Learned estimates of DFT results for known or invented materials:

* film of Pd(111) on Al-terminated γ-LiAlO2-structured LiAlO2(101): ML-r2SCAN+rVV10 with HSE06 band edges electron barrier 3.7 eV
* film of K(110) on rutile-structured SnO2(110): ML-r2SCAN+rVV10 with HSE06 band edges electron barrier -0.7 eV
* film of TiAl(101) on HfO2(111) (baddeleyite type): ML-r2SCAN+rVV10 with HSE06 band edges electron barrier 1.4 eV
* film of Cr(110) on orthorhombic perovskite-structured NaTaO3(120): ML-r2SCAN+rVV10 with HSE06 band edges electron barrier 0.0 eV
* film of CoAl(110) on SiO2(111) (α-cristobalite type): ML-r2SCAN+rVV10 with HSE06 band edges electron barrier 4.5 eV
* film of Tl(0001) on matlockite-structured LaOCl(001): ML-r2SCAN+rVV10 with HSE06 band edges electron barrier 1.2 eV
* film of Ni(111) on rock salt-structured SrO(110): ML-r2SCAN+rVV10 with HSE06 band edges electron barrier 1.8 eV
* film of Bi(0001) on rhombohedral perovskite-structured LaAlO3(10−10): ML-r2SCAN+rVV10 with HSE06 band edges electron barrier 2.0 eV
* film of Ir(001) on fluorite-structured PbF2(111): ML-r2SCAN+rVV10 with HSE06 band edges electron barrier 3.0 eV
* film of Pb(001) on rutile-structured SnO2(101): ML-r2SCAN+rVV10 with HSE06 band edges electron barrier -0.3 eV
* film of Ag(111) on SiO2(101) (α-cristobalite type): ML-r2SCAN+rVV10 with HSE06 band edges electron barrier 3.6 eV
* film of Au(001) on Sr-terminated orthorhombic perovskite-structured SrHfO3(101): ML-r2SCAN+rVV10 with HSE06 band edges electron barrier 3.3 eV
* film of CuPd(110) on β-YF3-structured YF3(111): ML-r2SCAN+rVV10 with HSE06 band edges electron barrier 4.6 eV
* film of RuAl(110) on rutile-structured SnO2(101): ML-r2SCAN+rVV10 with HSE06 band edges electron barrier -0.1 eV
* TiN(001) on Pb-ended PbTiO3(100) (tetragonal perovskite structure): ML-r2SCAN+rVV10 with HSE06 band edges electron barrier 0.5 eV
* film of Cr(110) on rock salt-structured CaO(001): ML-r2SCAN+rVV10 with HSE06 band edges electron barrier 2.0 eV
* film of Cr(110) on fluorite-structured ThO2(110): ML-r2SCAN+rVV10 with HSE06 band edges electron barrier 2.0 eV
* Cu3Au(111) on LaOCl(001) (matlockite structure): ML-r2SCAN+rVV10 with HSE06 band edges electron barrier 2.0 eV
* film of CuAu(101) on rutile-structured MgF2(110): ML-r2SCAN+rVV10 with HSE06 band edges electron barrier 3.2 eV
* film of Ta(110) on litharge-structured SnO(001): ML-r2SCAN+rVV10 with HSE06 band edges electron barrier -0.1 eV
* Tl(0001) on CaF2(110) (fluorite structure): ML-r2SCAN+rVV10 with HSE06 band edges electron barrier 3.9 eV
* film of Nb(110) on scheelite-structured CaMoO4(001): ML-r2SCAN+rVV10 with HSE06 band edges electron barrier 0.6 eV
* film of Rh(111) on orthorhombic perovskite-structured NaTaO3(120): ML-r2SCAN+rVV10 with HSE06 band edges electron barrier 0.7 eV
* film of W(110) on orthorhombic perovskite-structured SrHfO3(001): ML-r2SCAN+rVV10 with HSE06 band edges electron barrier 1.5 eV